| crystal | symmetry | system | method | result |
|---|---|---|---|---|
| CuPt₃Ti₄Si₁₄ | R3, rhombohedral | - | ML-r2SCAN | Young's modulus 199 GPa |
| Fr₃Na₆TaV₂Se₁₂ | P2, monoclinic | - | ML-r2SCAN+rVV10 shifted to the HSE06 gap | birefringence at 589 nm 0.159 |
| AlOCl | Pmmn, orthorhombic | - | ML-r2SCAN+U+rVV10 | electron density of states mass 0.42 m_e |
| As₂In₂Te₅ | P3̄m1, trigonal | - | ML-rev-vdW-DF2 | states at Fermi level 0.403 per eV per atom |
| Ta₂NiCu₃ | R3̄m, rhombohedral | - | ML-r2SCAN | states at Fermi level with spin-orbit coupling 0.83 per eV per atom |
| SrAl₂SiO₆ | P1, triclinic | - | ML-r2SCAN | vibrational free energy (600 K) -10 meV/atom |
| HfSi (110) grown on Pd₄Se (110) | - | - | ML-r2SCAN+rVV10 | contact potential -0.85 eV |
| La3NiGaO7 | P63 | - | ML-r2SCAN+U | lead of parallel spins over the best other order -3 meV per magnetic atom |
| Zn₂Bi₂AsPN₆ | P1̄, triclinic | - | ML-r2SCAN | mean longitudinal polar phonon 52.3 meV |
| Ho₂Zr₂O₇ | P4̄m2, tetragonal | - | ML-r2SCAN | vibrational free energy (1000 K) -249 meV/atom |
| Sr2CuBiO3Se | P4/nmm | - | ML-r2SCAN | Debye temperature 302 K |
| Ag₂HfI₂Cl₄ | P2/c, monoclinic | - | ML-r2SCAN+rVV10 shifted to the HSE06 gap | estimated onset above band gap 0.192 eV |
| Cu4NiSi2S7 | P1 | - | ML-r2SCAN | estimated least direct gap 0.48 eV |
| SrCo(SeO3)2 | C2/c | - | ML-r2SCAN+U | largest spin moment within a sphere 2.60 μB |
| KCoF₃ | Cmcm, orthorhombic | - | ML-r2SCAN+U | hydrostatic bulk modulus 64 GPa |
| ZnCu₂Hg₆GeTe₅Se₂ | R32, rhombohedral | at 300 K | ML-r2SCAN+rVV10 | four phonon percent of heat carrying phonons scattering 29.8 |